Calculated results with some random noise added

Crystal	Symmetry	Case	Method	Remark	Result
cubic Sc2O3	Ia-3	defect pair of an interstitial H atom and a Sc vacancy defect	approximate HSE06	the host may rearrange around v_Sc–H_i(+1)	E_bind (> 0 is attractive) for Vac_Sc (q = 0) + H_i (q = +1) → (Vac_Sc–H_i) (q = +1) 1.17 eV
monoclinic ZrHfO4	Pc	defect pair of an interstitial H atom and a Si-for-Hf substitution, an ordered alloy	approximate HSE06	-	E_bind (> 0 is attractive) for Fermi level at the host's own trapped hole's level 0.04 eV